A fitted model's guesses for known or invented materials:

Task: estimate the ML-DFT (r2SCAN) result for the amorphous SiO₂/HfO₂ interface modified by an oxide layer of 75 at.% Bi and 25 at.% Ta on a cation basis (remark: a learned potential made the glass; this method failed a lab check; the HfO2 is largely crystalline).
Answer: Vt shift -0.592 V

Task: estimate the ML-DFT (r2SCAN) result for the amorphous SiO₂/HfO₂ interface modified by an oxide layer of 75 at.% La and 25 at.% Nd on a cation basis (remark: a learned potential made the glass; this method failed a lab check; the HfO2 is largely crystalline).
Answer: Vt shift -0.631 V

Task: estimate the ML-DFT (r2SCAN) result for the amorphous SiO₂/HfO₂ interface modified by an oxide layer of 50 at.% Be and 50 at.% Lu on a cation basis (remark: a learned potential made the glass; this method failed a lab check; the HfO2 is largely crystalline).
Answer: Vt shift -0.130 V

Q: What does ML-DFT (r2SCAN) give for the amorphous SiO₂/HfO₂ interface modified by an oxide layer of 50 at.% Na and 50 at.% Lu on a cation basis (remark: a learned potential made the glass; this method failed a lab check; the HfO2 is largely crystalline)?
A: The Vt shift is -1.021 V.

Q: What does ML-DFT (r2SCAN) give for amorphous SiO2/HfO2 with an oxide layer of 50% Ho and 50% Mg (remark: a learned potential made the glass; this method failed a lab check; the HfO2 is largely crystalline)?
A: The Vt shift is -0.343 V.

Task: estimate the ML-DFT (r2SCAN) result for the amorphous SiO₂/HfO₂ interface modified by an oxide layer of 75 at.% Ag and 25 at.% Sc on a cation basis (remark: a learned potential made the glass; this method failed a lab check; the HfO2 is largely crystalline).
Answer: Vt shift -0.853 V

Task: estimate the ML-DFT (r2SCAN) result for amorphous SiO2/HfO2 with an oxide layer of 50% Ba and 50% Be (remark: a learned potential made the glass; this method failed a lab check; the HfO2 is largely crystalline).
Answer: Vt shift -0.830 V

Task: estimate the ML-DFT (r2SCAN) result for the amorphous SiO₂/HfO₂ interface modified by an oxide layer of 75 at.% Li and 25 at.% Sc on a cation basis (remark: a learned potential made the glass; this method failed a lab check; the HfO2 is largely crystalline).
Answer: Vt shift -0.715 V

Task: estimate the ML-DFT (r2SCAN) result for amorphous SiO2/HfO2 with an oxide layer of 75% Pm and 25% Ba (remark: a learned potential made the glass; this method failed a lab check; the HfO2 is largely crystalline).
Answer: Vt shift -0.825 V

Task: estimate the ML-DFT (r2SCAN) result for the amorphous SiO₂/HfO₂ interface modified by an oxide layer of 50 at.% Cs and 50 at.% Na on a cation basis (remark: a learned potential made the glass; this method failed a lab check; the HfO2 is largely crystalline).
Answer: Vt shift -2.055 V

Task: estimate the ML-DFT (r2SCAN) result for amorphous SiO2/HfO2 with an oxide layer of 75% Po and 25% Y (remark: a learned potential made the glass; this method failed a lab check; the HfO2 is largely crystalline).
Answer: Vt shift -0.780 V

Q: What does ML-DFT (r2SCAN) give for the a-SiO₂/aluminum oxide/a-HfO₂ heterostructure with an interlayer cation sheet density of 3.6×10¹⁴ cm⁻² (remark: a learned potential made the glass; this method failed a lab check; the HfO2 is largely crystalline)?
A: The Vt shift is 0.200 V.

Q: What does ML-DFT (r2SCAN) give for the amorphous SiO₂/HfO₂ interface modified by an oxide layer of 75 at.% C and 25 at.% Th on a cation basis (remark: a learned potential made the glass; this method failed a lab check; the HfO2 is largely crystalline)?
A: The Vt shift is -0.581 V.

Q: What does ML-DFT (r2SCAN) give for the amorphous SiO₂/HfO₂ interface modified by an oxide layer of 75 at.% Pa and 25 at.% Lu on a cation basis (remark: a learned potential made the glass; this method failed a lab check; the HfO2 is largely crystalline)?
A: The Vt shift is -0.113 V.

Q: What does ML-DFT (r2SCAN) give for the amorphous SiO₂/HfO₂ interface modified by an oxide layer of 50 at.% Ag and 50 at.% La on a cation basis (remark: a learned potential made the glass; this method failed a lab check; the HfO2 is largely crystalline)?
A: The Vt shift is -0.872 V.

Task: estimate the ML-DFT (r2SCAN) result for a-SiO₂/(Be,Ti)Ox/a-HfO₂ (interlayer with Be:Ti = 50:50 and 10.9×10¹⁴ cations cm⁻²) (remark: a learned potential made the glass; this method failed a lab check; the HfO2 is largely crystalline).
Answer: Vt shift 0.030 V